glassy Si0.53Al0.47O1.328N0.291; ML-DFT (r2SCAN) (remark: a learned potential made the glass); formation energy per atom -2.61 eV atom⁻¹
glassy (Al2O3)0.3(Ta2O5)0.238(SiO2)0.462; ML-DFT (r2SCAN) (remark: a learned potential made the glass); formation energy per atom -2.99 eV atom⁻¹
glassy Ge22Sb21S57 (at.%); ML-r²SCAN+D3 (remark: a learned potential made the glass); formation energy per atom -0.20 eV atom⁻¹
glassy Si0.9Mg0.05Ti0.05O0.995N0.636; ML-DFT (r2SCAN) (remark: a learned potential made the glass); formation energy per atom -2.11 eV atom⁻¹